Q: What does ML-r2SCAN with HSE06's shift give for a-Bi0.68Al0.19Nb0.13O1.63 (remark: a learned potential made the glass; this method failed a lab check)?
A: The estimated Tauc optical gap is 3.4 eV.

Q: What does ML-r2SCAN with HSE06's shift give for a-SiAlBOxNy (Si:Al:B = 74:15:11, O:N = 61:39) (remark: a learned potential made the glass; this method failed a lab check)?
A: The estimated Tauc optical gap is 5.4 eV.

Task: estimate the ML-r2SCAN with HSE06's shift result for amorphous Ti51Hf39Al10 oxide (remark: a learned potential made the glass; this method failed a lab check).
Answer: estimated Tauc optical gap 4.2 eV

Q: What does ML-r2SCAN with HSE06's shift give for a-AlScHfOxNy (Al:Sc:Hf = 71:23:6, O:N = 50:50) (remark: a learned potential made the glass; this method failed a lab check)?
A: The estimated Tauc optical gap is 4.1 eV.